Estimated by a model fitted to DFT

Re(0001)–MgCO3(10−14) (calcite type) interface / surrogate r2SCAN+rVV10 (remark: this method failed a lab check: a work of adhesion's change between two substrates) / work of separation: 0.68 J m-2
Fm-3m BaO(100) on Fd-3m ZnGa2O4(100) / surrogate r2SCAN+rVV10 / work of separation: 1.09 J m-2
Pnma TiB(001) on Fm-3m PbS(100) / surrogate r2SCAN+rVV10 (remark: this method failed a lab check: work of separation) / work of separation: 2.78 J m-2
MgAg(110) [Pm-3m] on top of CdTe(111)B [F-43m] / surrogate r2SCAN+rVV10 (remark: this method failed a lab check: work of separation) / work of separation: 0.83 J m-2
Sn(101) [I4_1/amd] on top of Nb3Sn(110) [Pm-3n] / surrogate r2SCAN+rVV10 / work of separation: 3.5 J m-2
LaPb3(110) [Pm-3m] on top of Ba2BiSbO6(11-20) [R-3] / surrogate r2SCAN+rVV10 (remark: this method failed a lab check: work of separation) / work of separation: 1.44 J m-2
Ti5Si4(100) [P4_12_12] on top of PtGe2(101) [Pnnm] / surrogate r2SCAN+rVV10 / work of separation: 2.97 J m-2
LaCu2(0001) [P6/mmm] on top of GaSe(0001) [P-6m2] / surrogate r2SCAN+rVV10 (remark: this method failed a lab check: work of separation) / work of separation: 0.83 J m-2